Values estimated by a neural network (not simulated directly).

Calculations on In(101) on Ti-ended PbTiO3(100) (tetragonal perovskite structure) with ML-r²SCAN+rVV10 (remark: this method failed a lab check) yield a W_sep of 0.69 J/m^2.
Calculations on tetragonal ZnFeAlO4 [P41, no. 76] with ML-r²SCAN+U yield a CBM effective mass of 12.8 m_e.